These calculated values have been blurred a little, so none is exact.

The double acceptor level (−/2−) below Ec that approximate HSE06 assigns to a pair made of a substitutional P impurity at the Si site and a vacant Ge site (P_Si–Va_Ge) in zincblende SiGe (F-43m, #216, alloy with ordered site occupancy) (remark: P_Si–v_Ge(-1) can rearrange into a lower defect; P_Si–v_Ge(-2) can rearrange into a lower defect) is 0.3 eV.
With exchange and correlation described by approximate HSE06, the acceptor level (0/−) below Ec for a pair made of a substitutional Al impurity at the Hf site and a substitutional Zr impurity at the Hf site (Al_Hf–Zr_Hf) in monoclinic hafnium oxide is about 5.00 eV.
Approximate HSE06 | a pair made of a substitutional Al impurity at the In site and a substitutional Mo impurity at the In site (Al_In–Mo_In) in bixbyite indium oxide (Ia-3, #206) | triple donor level (3+/2+) below Ec | 0.60 eV
Turning to a pair made of a substitutional B impurity at the Si site and a substitutional B impurity at the Si site (B_Si–B_Si) in β-silicon nitride (remark: the host may rearrange around B_Si–B_Si(+1); the host may rearrange around B_Si–B_Si(0)), the approximate HSE06 donor level (+/0) below Ec amounts to about 5.03 eV.
Here the acceptor level (0/−) below Ec for a pair made of a substitutional Si impurity at the Al site and a vacant La site (Si_Al–Va_La) in rhombohedral lanthanum aluminate (remark: the host may rearrange around Si_Al–v_La(0)) is given by approximate HSE06 as 4.95 eV.
Approximate HSE06 | a pair made of a substitutional Ga impurity at the Al site and a vacant N site (Ga_Al–Va_N) in aluminum nitride (AlN) | donor level (+/0) below Ec | 1.84 eV
For a system consisting of Al on Zn's site next to a vacancy of O in InGaZnO4 (P2/m, an ordered alloy), the approximate HSE06 transition level (3+/+) below Ec is 0.83 eV.
With approximate HSE06, the donor level (+/0) below Ec for Zn on Si's site next to interstitial Cr in diamond cubic Si (Fd-3m) is 0.65 eV.
